These calculated values have been blurred a little, so none is exact

* 4H-SiC, pair made of a P atom occupying a C lattice site and an O atom occupying a C lattice site: approximate HSE06 hybrid DFT binding energy (positive if they attract) (Fermi level at the conduction band's bottom) 1.12 eV